Learned estimates of DFT results for possibly hypothetical materials (not first-principles results):

At the ML-r²SCAN with HSE06 band edges level, HfC/3C-SiC (110) (remark: this method failed a lab check) shows a Schottky barrier height for electrons of 0.4 eV.
At the ML-r²SCAN with HSE06 band edges level, Be$_{4}$B/Si (100) (remark: this method failed a lab check) shows a Schottky barrier height for electrons of 0.4 eV.
According to ML-r²SCAN with HSE06 band edges, ScZn/Si (110), with P segregated at the interface (remark: this method failed a lab check) has a Schottky barrier height for electrons of 0.3 eV.
According to ML-r²SCAN with HSE06 band edges, ZrGe$_{2}$/diamond (111) (remark: this method failed a lab check) has a Schottky barrier height for electrons of 3.9 eV.